intermetallic LaMn7Sn8Pd16 in I4/mmm by ML-r2SCAN -> ω_max 208 cm-1
Er2Hf2SeO9 in P6_3/mmc by ML-r²SCAN+rVV10 shifted to the HSE06 gap -> Δn(λ → ∞) 0.087
intermetallic Sc3IrTi2 in Cmmm by ML-r2SCAN -> wavelength of the reflectance dip 419 nm
rhombohedral HgIn (10-14) deposited on tetragonal MgAs4 (100), fit 2 by ML-r²SCAN+rVV10 with HSE06 band edges (remark: this method failed a lab check) -> p-type SBH 0.67 eV
intermetallic TaMnPt2 in P4/mmm by ML-r2SCAN -> minimum Drude plasma frequency over polarization directions 3.73 eV
TlIn5S8 in Cm by ML-DD-r²SCANH with spin-orbit coupling -> bandgap difference (lowest direct − fundamental, DD-r2SCANH) 0.087 eV
Ti2Cu4GaAl in P4/mmm by ML-r2SCAN -> interband part of Im ε(ω) at a photon energy of 1.25 eV 24.7
intermetallic CoPd3 in P4/mmm, (102) surface by ML-r2SCAN -> isotropic part of the surface stress tensor (positive for tension) 1.80 N/m
bismuth lanthanum oxide BiLa3O6 in Pca2_1 by ML-r2SCAN -> maximum polar LO phonon wavenumber 578 cm-1
Ta2Ru3Sn in P4/mmm by ML-r2SCAN -> Pugh's ratio B/G 2.98
Cr5Sn in Cmmm by ML-r2SCAN -> CIELAB lightness 74.5
intermetallic Ca3Ir8Sn in R3m by ML-r2SCAN -> visible transmittance T_vis at a film thickness of 10 nm 14.5 %